Read every value below as a machine-learned estimate of what the stated method would give, not as a calculation or measurement. Some random noise has been added.

The ML-DFT-HSE06 value of the complex binding energy (neutral defects, isolated defects minus complex) for a B_Be-N_i pair in wurtzite BeO (P6_3mc) is 5.5 eV.
Estimated association energy (neutral defects, energy released on pairing) for the (Ta_i + V_O) complex in zircon (ZrSiO4) (ML-DFT-HSE06): about 2.70 eV.
[ML-DFT-HSE06] The binding energy E_b for neutral defects (energy released on pairing) for As on Al's site next to C on O's site in theta-Al2O3 (C2/m) is 4.9 eV.
Based on ML-DFT-HSE06, the binding energy E_b (positive = bound) for neutral defects for the Sb_As–Na_i pair in cubic boron arsenide (F-43m) is estimated at 0.5 eV.
